crystal & space group & theory & remark & result \\
\hline
amorphous Co$_{63}$Ta$_9$B$_{28}$ & - & ML-r2SCAN meta-GGA & a learned potential made the glass; the modulus is about 15% above a fully relaxed glass's & Young's modulus 209 GPa \\
La$_3$Sc$_4$TiN$_7$ & P312 & ML-r2SCAN meta-GGA & - & formation energy -1.74 eV per atom \\
Ba2Cu2C3 & P-3m1 & ML-r2SCAN meta-GGA & - & mean linear thermal expansion at 300 K 12.7 ppm/K \\
KSrIrH$_6$ & I-4m2 & ML-HSE06 hybrid DFT & - & predicted band gap 4.51 eV \\